## CaGa2C2 (I4/mcm), gallium vacancy
ML-DFT-HSE06 results
remark: further charges may be stable
charge-state transition level (+/0) referenced to the VBM: 0.84 eV

## a-(Al2O3)0.317(CaO)0.493(B2O3)0.092(SiO2)0.099
ML-r²SCAN+rVV10 results
remark: a learned potential made the glass
formation energy relative to the pure elements: -3.19 eV/atom

## Mn in Al at 550 K
ML-DFT-r2SCAN results
GB segregation free energy: -0.10 eV

## Pd13Ge3 (Pm-3m), (110) surface
ML-DFT-r2SCAN results
surface formation energy: 1.52 J/m²

## Lu12N13 (R-3), (31-42) surface
ML-DFT-PBEsol results
work function: 4.04 eV

## film of rhombohedral Bi(0001) on hexagonal Ru(0001)
ML-r²SCAN+rVV10 results
remark: this method failed a lab check
work of separation: 1.88 J/m²

## Rh2InSn2 (P4/mbm)
ML-DFT-r2SCAN results
enthalpy of formation: -0.37 eV/atom

## amorphous Mo77Zr18Ca5 oxide
ML-r²SCAN+rVV10 results
remark: a learned potential made the glass
formation energy relative to the pure elements: -2.54 eV/atom

## Ba12Ru3MoO28 (P1), (11-1) surface
ML-DFT-r2SCAN results
surface formation energy: 0.49 J/m²

## AlSe (P-6m2), nitrogen on the selenium site
ML-DD-RSH-CAM results
remark: further charges may be stable
charge-state transition level (0/-) referenced to the VBM: 0.73 eV

## Pd, dilute Mo impurity
ML-DFT-r2SCAN results
enthalpy of solution from the pure element: -0.71 eV

## CrRe2AsN (I-42m)
ML-DFT-r2SCAN results
predicted band gap Eg: 0.00 eV

## amorphous Al0.8Ga0.2O1.5 on 4H-SiC
ML-r²SCAN with hybrid band edges results
remark: a learned potential made the glass; this method failed a lab check
conduction band discontinuity ΔEc (positive if higher in Al0.8Ga0.2O1.5): 0.38 eV

## La2Mg16Ru (R3m)
ML-DFT-r2SCAN results
Drude plasma frequency: 2.49 eV

## monoclinic As2Te3(001)/wurtz-kesterite Ag2ZnSiS4(010) heterointerface
ML-r²SCAN+rVV10 with HSE06 band edges results
valence band discontinuity ΔEv (positive if higher in As2Te3): 1.27 eV

## Nb4W5Bi (P4/m)
ML-DFT-r2SCAN results
bulk resistivity at room temperature: 31.4 μΩ cm

## CsLa2CuTe4 (Cmcm), (100) surface, from the bulk band edges
ML-DFT-HSE06 results
VBM depth below vacuum: 4.74 eV

## FeTa3(PO4)6 (Fdd2)
ML-DFT-HSE06 results
optical dielectric constant: 2.95

## CuCoGaSe3 (Cm), calculated at 300 K
ML-DFT-r2SCAN results
isotopically pure κph: 9.1 W/mK

## Ca3MoO6 (R3)
ML-DFT-r2SCAN results
hole effective mass mp*: 6.3 mₑ

## KTaO3/Ca0.5Sr0.5HfO3 heterojunction on SrTiO3(001)
an ML model of a dielectric-dependent hybrid + spin-orbit coupling results
remark: this method failed a lab check
valence band discontinuity ΔEv (positive if higher in KTaO3): 0.07 eV

## Zn2AgGeBi2WO11 (C2/c), (100) surface
ML-DFT-r2SCAN results
surface formation energy: 0.67 J/m²

## film of cubic PtAl(100) on rhombohedral Al2O3(01-12), lattice match 2
ML-r²SCAN+rVV10 results
remark: this method failed a lab check
work of separation: 1.39 J/m²

## Cs2Ba2LiP5O16 (P-1), (010) surface, from the bulk band edges
ML-DFT-HSE06 results
VBM depth below vacuum: 7.50 eV